Calculated results with some random noise added

At the approximate hybrid DFT (HSE06) level, the H_i–H_i pair in ZnO shows a binding energy (positive if they attract) (H_i(+1) + H_i(+1) + 2 e⁻ → H_i–H_i(0)) of 0.34 eV.
At the approximate hybrid DFT (HSE06) level, the Nb_Zr–Sc_Zr pair in monoclinic ZrO2 (space group P2_1/c) shows a binding energy (positive if they attract) (Fermi level at the conduction band's bottom) of -0.38 eV.
According to approximate hybrid DFT (HSE06), the B_Si–P_Si pair in Si2N2O (space group Cmc2_1) (remark: some electrons of B_Si–P_Si(-4) may be the host's own; B_Si–P_Si(-4) may not be converged; the host may rearrange around B_Si–P_Si(-4)) has a transition level below conduction band (-2/-4) of 0.04 eV.
At the approximate hybrid DFT (HSE06) level, Cl on Se's site next to N on Se's site in zinc-blende ZnSe (space group F-43m) shows a binding energy (positive if they attract) (between neutral defects) of 2.66 eV.